# A fitted model's guesses for real and hypothetical materials (not simulated directly)

When a bromine-on-selenium substitution in strontium monoselenide (SrSe) (space group Fm3̄m) is calculated with ML-HSE06 (remark: further charges may be stable), the transition level above valence band (+1/0) is 3.04 eV. When a tungsten-on-tantalum substitution in calcium bismuth tantalate (CaBi₂Ta₂O₉) (space group Cmc2₁) is calculated with ML-HSE06 (remark: further charges may be stable), the transition level above valence band (+1/0) is 3.24 eV. When F on Se's site in BaAg2SnSe4 (space group I222) is calculated with ML-r²SCAN+rVV10 with HSE06 band edges (remark: further charges may be stable), the transition level above valence band (+1/0) is 0.17 eV. When a nitrogen-on-oxygen substitution in WCu₂O₄ (space group P1̄) is calculated with ML-r²SCAN with HSE06 band edges (remark: further charges may be stable), the transition level above valence band (+1/0) is 0.25 eV. We ran ML-r²SCAN+rVV10 with HSE06 band edges on Te on I's site in TlSc2IO8 (space group Cmmm) (remark: further charges may be stable) and found that its transition level above valence band (+1/0) is 0.51 eV. When a native lithium interstitial in VTiLiO₄ (space group Cmcm) is calculated with ML-r²SCAN with HSE06 band edges (remark: further charges may be stable), the transition level above valence band (+1/0) is 2.46 eV. We ran ML-r²SCAN with HSE06 band edges on a sulfur-on-nitrogen substitution in WSrON₂ (space group P1) (remark: further charges may be stable) and found that its transition level above valence band (+1/0) is 1.41 eV. We ran ML-r²SCAN+rVV10 with HSE06 band edges on an arsenic vacancy in gallium monoarsenide (GaAs) (space group F4̄3m) (remark: further charges may be stable) and found that its transition level above valence band (+1/0) is 0.78 eV. When gallium on the zinc site in GaZn₂LiSe₄ (space group I4̄2m) is calculated with ML-r²SCAN+rVV10 with HSE06 band edges (remark: further charges may be stable), the transition level above valence band (+1/0) is 2.61 eV. We ran ML-r²SCAN with HSE06 band edges on Ni on Lu's site in LuVO4 (space group I41/a) (remark: further charges may be stable) and found that its transition level above valence band (+1/0) is 0.63 eV. When N on O's site in La2Ti3O8I2 (space group Pbcn) is calculated with ML-r²SCAN with HSE06 band edges (remark: further charges may be stable), the transition level above valence band (+1/0) is 0.27 eV. When a platinum-on-antimony substitution in SnBeSb₂ (space group I4̄2d) is calculated with ML-r²SCAN+rVV10 with HSE06 band edges (remark: further charges may be stable), the transition level above valence band (+1/0) is 0.01 eV.